These calculated values have been blurred a little, so none is exact

When the Ca–Ca complex (CaGa–CaGa) in GaN is calculated with approximate HSE, the binding energy Eb (isolated defects minus complex) for neutral defects is -0.08 eV.
We ran approximate HSE on diffusion of Si-site Ge via Si vacancies in 3C-SiC (q = -1, unpaired electrons: 3) (remark: If the spin changes on the way, to 1 unpaired electrons, the barrier in r2SCAN could be as low as 3.52 eV; If the spin changes on the way, to 1 unpaired electrons, the barrier in HSE06 could be as low as 3.47 eV) and found that its migration energy (Em) for three-dimensional transport is 4.11 eV.
When B on Si's site next to N on O's site in alpha-quartz SiO2 [P3221] is calculated with approximate HSE, the binding energy Eb (isolated defects minus complex) for B_Si^-1 + N_O^0 ⇌ (B_Si–N_O)^-1 is 0.17 eV.
We ran approximate HSE on the Y–F complex (Y_Hf–F_i) in baddeleyite-type HfO2 (remark: Y_Hf–F_i(0) can rearrange into a lower defect; the host may rearrange around Y_Hf–F_i(0); Y_Hf–F_i can rearrange into a lower defect; F_i(+1) can rearrange into a lower defect; F_i can rearrange into a lower defect) and found that its binding energy Eb (isolated defects minus complex) for Y_Hf^-1 + F_i^+1 ⇌ (Y_Hf–F_i)^0 is 0.66 eV.